Surrogate-model predictions

| compound | method | remark | work of separation W_sep [J m⁻²] |
|---|---|---|---|
| hafnium(0001) [P6₃/mmc] deposited on Ge₂ON₂(110) [Cmc2₁] | ML-estimated r2SCAN+rVV10 | this method failed a lab check: work of separation | 3.45 |
| P63/mmc Ru(10-11) on Pm-3m VIr3(111) | ML-estimated r2SCAN+rVV10 | - | 5.85 |
| sodium fluoride (100) [Fm3̄m] deposited on Ca₃GeO(121) [Imma] | ML-estimated r2SCAN+rVV10 | - | 0.5 |
| tantalum disilicide (101̄1) [P6₄22] deposited on iron palladium (101) [P4/mmm] | ML-estimated r2SCAN+rVV10 | - | 3.64 |
| Fm-3m Cu(110) on Fm-3m BaF2(110) | ML-estimated r2SCAN+rVV10 | this method failed a lab check: work of separation | 0.55 |
| calcium(100) [Fm3̄m] deposited on strontium orthotitanate (001) [I4/mmm] | ML-estimated r2SCAN+rVV10 | this method failed a lab check: work of separation | 1.37 |
| indium monotelluride (100) [Fm3̄m] deposited on silica(001) [I4̄2d] | ML-estimated r2SCAN+rVV10 | this method failed a lab check: work of separation | 0.88 |
| vanadium(110) [Im3̄m] deposited on zirconium disilicide (010) [Cmcm] | ML-estimated r2SCAN+rVV10 | - | 5.13 |
| LaMg₃(111) [Fm3̄m] deposited on Na₂HgO₂(110) [I4/mmm] | ML-estimated r2SCAN+rVV10 | this method failed a lab check: work of separation | 2.57 |
| ScPt(111) [Pm3̄m] deposited on ZrW₂(111) [Fd3̄m] | ML-estimated r2SCAN+rVV10 | - | 4.1 |
| Ti₃InN(110) [Pm3̄m] deposited on iron platinum (101) [P4/mmm] | ML-estimated r2SCAN+rVV10 | - | 4.11 |
| cobalt(II) oxide (100) [Fm3̄m] deposited on silver phosphate (100) [P4̄3n] | ML-estimated r2SCAN+rVV10 | - | 1.15 |
| HfMo₂(100) [Fd3̄m] deposited on barium carbonate (101) [Pnma] | ML-estimated r2SCAN+rVV10 | this method failed a lab check: work of separation | 1.29 |
| P63/mmc PtSn(10-10) on P4/mbm Ta3B2(111) | ML-estimated r2SCAN+rVV10 | - | 2.9 |
| P63/mmc Dy(10-10) on P63/mmc Ta2AlC(0001) | ML-estimated r2SCAN+rVV10 | - | 3.3 |
| CuScS₂(112̄0) [P3m1] deposited on zinc indium telluride (100) [I4̄] | ML-estimated r2SCAN+rVV10 | - | 0.61 |
| P4/mcc NbTe4(110) on P63/mmc Tl(0001) | ML-estimated r2SCAN+rVV10 | - | 0.51 |
| Gd₂BiO₂(101) [I4/mmm] deposited on Hf₂Ge(211) [I4/mcm] | ML-estimated r2SCAN+rVV10 | - | 2 |
| Nb₂B₃(010) [Cmcm] deposited on Bi₂Al₄O₉(100) [Pbam] | ML-estimated r2SCAN+rVV10 | this method failed a lab check: work of separation | 0.58 |
| tantalum(110) [Im3̄m] deposited on gadolinium tantalate (010) [P2/c] | ML-estimated r2SCAN+rVV10 | this method failed a lab check: work of separation | 1.88 |
| cadmium(0001) [P6₃/mmc] deposited on Hf₂N₂S(0001) [P3̄m1] | ML-estimated r2SCAN+rVV10 | this method failed a lab check: work of separation | 0.67 |
| indium monotelluride (111) [Fm3̄m] deposited on ScPd₃(111) [Pm3̄m] | ML-estimated r2SCAN+rVV10 | - | 2.01 |
| Fm-3m Rh(100) on Pm-3m VRh3(110) | ML-estimated r2SCAN+rVV10 | - | 5.57 |
| Fm-3m Co2MnGa(110) on I4/mmm Sr2TiO4(001) | ML-estimated r2SCAN+rVV10 | this method failed a lab check: work of separation | 1.26 |